Co4Al5Si (space group P3m1) by ML-r²SCAN -> reflectivity at 550 nm 41.5 %
NiTa$_{2}$Te$_{6}$ (space group C2/m, No. 12) by ML-r2SCAN+rVV10 -> reflectivity at 550 nm 38.5 %
Sc$_{6}$F$_{2}$Sb$_{3}$Te (space group C222$_{1}$, No. 20) by ML-r2SCAN+rVV10 -> reflectivity at 550 nm 36.4 %
Hf4TiV4InN7 (space group P4/mmm) by ML-r²SCAN -> reflectivity at 550 nm 47.9 %
Ti5Fe5Ni7W (space group P4/mmm) by ML-r²SCAN -> reflectivity at 550 nm 55.9 %
Ca3HfB24 (space group Cmmm) by ML-r²SCAN -> reflectivity at 550 nm 26.7 %
Y$_{2}$Al$_{4}$AgTePd$_{2}$ (space group P$\bar{4}$m2, No. 115) by ML-r²SCAN -> reflectivity at 550 nm 47.6 %
LaAlB4 (space group Cmmm) by ML-r²SCAN -> reflectivity at 550 nm 43.7 %
AgGa$_{3}$Mg$_{17}$Y$_{2}$ (space group C2/m, No. 12) by ML-r²SCAN -> reflectivity at 550 nm 73.3 %
SrZn2O2 (space group P4/nmm) by ML-r²SCAN -> reflectivity at 550 nm 27.8 %
La2Zn4AuAl3 (space group P-4m2) by ML-r²SCAN -> reflectivity at 550 nm 56.8 %
Zn$_{2}$NiZr (space group Cmcm, No. 63) by ML-r²SCAN -> reflectivity at 550 nm 57.0 %
Sc$_{2}$MgCa$_{2}$ (space group Immm, No. 71) by ML-r²SCAN -> reflectivity at 550 nm 61.5 %
Bi$_{28}$Zn$_{9}$Be$_{3}$ (space group I4/mmm, No. 139) by ML-r²SCAN -> reflectivity at 550 nm 69.8 %
RuLaPCl (space group P4/nmm, No. 129) by ML-r²SCAN -> reflectivity at 550 nm 40.1 %
Sr2MgAg2 (space group C2/c) by ML-r²SCAN -> reflectivity at 550 nm 75.7 %
V$_{3}$Sc$_{5}$La (space group P6$_{3}$/mcm, No. 193) by ML-r²SCAN -> reflectivity at 550 nm 55.0 %
Ga$_{7}$CrMg$_{16}$Si$_{16}$ (space group C2/m, No. 12) by ML-r²SCAN -> reflectivity at 550 nm 55.8 %
NiGa$_{3}$Mg$_{5}$Ca$_{4}$Ba$_{4}$ (space group P3m1, No. 156) by ML-r²SCAN -> reflectivity at 550 nm 55.5 %
EuZnAg9Sn (space group Pbam) by ML-r²SCAN -> reflectivity at 550 nm 73.3 %
Pt$_{3}$ZnAl$_{3}$ (space group Pmmm, No. 47) by ML-r²SCAN -> reflectivity at 550 nm 54.5 %
In$_{3}$Au$_{2}$Sr$_{2}$ (space group C2/m, No. 12) by ML-r²SCAN -> reflectivity at 550 nm 63.9 %
In$_{4}$Ti$_{5}$Si$_{4}$ (space group I4/m, No. 87) by ML-r²SCAN -> reflectivity at 550 nm 51.8 %
ZrPt2Si2 (space group P-4m2) by ML-r²SCAN -> reflectivity at 550 nm 49.9 %
CsAu3Ga2 (space group Pnma) by ML-r²SCAN -> reflectivity at 550 nm 54.8 %
Al$_{4}$NiSr (space group Pmma, No. 51) by ML-r²SCAN -> reflectivity at 550 nm 59.4 %
ZnZrY$_{2}$C (space group P4/mmm, No. 123) by ML-r²SCAN -> reflectivity at 550 nm 47.7 %
MgZr2Rh4Sn (space group Cmmm) by ML-r²SCAN -> reflectivity at 550 nm 42.4 %
Ir$_{3}$Ba$_{2}$Ge (space group R$\bar{3}$m, No. 166) by ML-r²SCAN -> reflectivity at 550 nm 56.7 %
Al$_{2}$AuLa$_{8}$ (space group Immm, No. 71) by ML-r²SCAN -> reflectivity at 550 nm 66.7 %
ZrGa$_{2}$C$_{2}$ (space group I4/mmm, No. 139) by ML-r²SCAN -> reflectivity at 550 nm 41.2 %
PdFe$_{3}$ScHf$_{3}$ (space group P$\bar{6}$2m, No. 189) by ML-r²SCAN -> reflectivity at 550 nm 54.3 %